# Neural-network predictions for possibly hypothetical materials (not calculations)

Calculations on laihunite (Fe₃Si₂O₈) with ML-r²SCAN+U (remark: without LO-TO splitting) yield an ω_max(Γ) of 1026 cm^-1. With ML-r²SCAN0, we obtain for Li2InRhO4 in P212121 (remark: without LO-TO splitting) an ω_max(Γ) of 661 cm^-1. With ML-r²SCAN+rVV10, we obtain for CuPb2Se3 in Cc (remark: without LO-TO splitting) an ω_max(Γ) of 202 cm^-1. With ML-r²SCAN+U, we obtain for CrSnAsO₆ in P312 (remark: without LO-TO splitting) an ω_max(Γ) of 755 cm^-1. With ML-r2SCAN meta-GGA, we obtain for HfZrTiSi₃ (hafnium zirconium titanium silicide) in Cmcm (remark: without LO-TO splitting) an ω_max(Γ) of 428 cm^-1. With ML-r2SCAN meta-GGA, we obtain for Hf₃O₃N₂ in Cm (remark: without LO-TO splitting) an ω_max(Γ) of 783 cm^-1. Calculations on AgBe₂AlTe₄ (silver beryllium aluminum telluride) in P4/nbm with ML-r²SCAN+rVV10 (remark: without LO-TO splitting) yield an ω_max(Γ) of 482 cm^-1. With ML-r²SCAN+U, we obtain for Ni₈MoS₃O₂₀ in P2₁/c (remark: without LO-TO splitting) an ω_max(Γ) of 1150 cm^-1. Calculations on La₆CdGe₂S₁₄ in P3 with ML-r2SCAN meta-GGA (remark: without LO-TO splitting) yield an ω_max(Γ) of 421 cm^-1. Calculations on CaLa2Mn3O9 in C2 with ML-r²SCAN+U (remark: without LO-TO splitting) yield an ω_max(Γ) of 624 cm^-1. With ML-r2SCAN meta-GGA, we obtain for Ag₂HgTiTeS₃ in Cm (remark: without LO-TO splitting) an ω_max(Γ) of 396 cm^-1. Calculations on manganotapiolite (Ta₂MnO₆) with ML-r²SCAN+U (remark: without LO-TO splitting) yield an ω_max(Γ) of 875 cm^-1. With ML-r2SCAN meta-GGA, we obtain for Ca₂Al₂₁Zn₁₅Hg₇Pt₂ in P4mm (remark: without LO-TO splitting) an ω_max(Γ) of 354 cm^-1. Calculations on Li₂Fe(CrO₄)₂ in P2₁/c with ML-r²SCAN+U (remark: without LO-TO splitting) yield an ω_max(Γ) of 968 cm^-1. With ML-r²SCAN+rVV10, we obtain for Ga₃AlP₄ (gallium aluminum phosphide) in I-42m (remark: without LO-TO splitting) an ω_max(Γ) of 438 cm^-1. Calculations on GdYCu2Te6Pb2 in I-42m with ML-r²SCAN+rVV10 (remark: without LO-TO splitting) yield an ω_max(Γ) of 171 cm^-1. Calculations on Sm4Lu2TaGaO15 in P-1 with ML-r2SCAN meta-GGA (remark: without LO-TO splitting) yield an ω_max(Γ) of 829 cm^-1. With ML-r2SCAN meta-GGA, we obtain for BiFeCl₄ (bismuth iron chloride) in Pm (remark: without LO-TO splitting) an ω_max(Γ) of 314 cm^-1. Calculations on Mg₂Cr₆CuTe₁₂ (magnesium chromium copper telluride) in Immm with ML-r2SCAN meta-GGA (remark: without LO-TO splitting) yield an ω_max(Γ) of 265 cm^-1. With ML-r2SCAN meta-GGA, we obtain for SnRu9Pb2 in Cmcm (remark: without LO-TO splitting) an ω_max(Γ) of 263 cm^-1. With ML-r²SCAN+rVV10, we obtain for AgBi5Te8 in F-43m (remark: without LO-TO splitting) an ω_max(Γ) of 147 cm^-1. Calculations on Ba3Se2Te in C2 with ML-r²SCAN+rVV10 (remark: without LO-TO splitting) yield an ω_max(Γ) of 136 cm^-1. Calculations on SrGd₂As₂O in P6₃mc with ML-r²SCANh (remark: without LO-TO splitting) yield an ω_max(Γ) of 439 cm^-1. Calculations on SrYAgSe₂O in Cmcm with ML-r2SCAN meta-GGA (remark: without LO-TO splitting) yield an ω_max(Γ) of 458 cm^-1.